* Ga3Nb2Ni (#194), Vac_Ni^{0}, Ni-rich: ML-r2SCAN formation enthalpy 1.67 eV
* O11Si4Ti2 (#2), Vac_O^{0}, O-rich: ML-r²SCAN+U formation enthalpy 5.64 eV
* CSnTiV (#186), Va_V^{0}, V-rich: ML-r2SCAN formation enthalpy 2.67 eV
* HfSi (Pnma), neutral Si vacancy, Si-rich: ML-r2SCAN formation enthalpy 2.83 eV